Learned estimates of DFT results (not simulated directly).

Calculations on tetragonal Y2Zr2P2Co in I4/mmm with ML-r2SCAN yield a logarithmic derivative of the magnetic moment with respect to volume of 2.69.
With ML-r2SCAN+rVV10, we obtain for monoclinic CuRaInAg3 in Cm a logarithmic derivative of the magnetic moment with respect to volume of 0.16.
Calculations on cubic Cs2MnF6 in Fm-3m with ML-r2SCAN+U yield a logarithmic derivative of the magnetic moment with respect to volume of 0.03.
With ML-r2SCAN, we obtain for orthorhombic GdGa in Cmcm a logarithmic derivative of the magnetic moment with respect to volume of 0.01.